crystal; symmetry; functional; modulus of elasticity in shear [GPa]
Cu6MoSiS8; P63mc; ML-DFT (r2SCAN); 30.8